Machine-learning estimates (not simulated directly)

Nb(100) contact to single-layer MoSSe (S side down); ML-r2SCAN+rVV10 with HSE06 band edges (remark: this method failed a lab check); electron barrier height: 0.8 eV
triclinic C₂H₆MnO₆P₂ in P1̄, no. 2, Cl(O), Δμ at the growth limit of lowest defect ΔHf; ML-r2SCAN with HSE06 band edges (remark: further charges may be stable); formation energy for EF in the middle of the band gap: 2.4 eV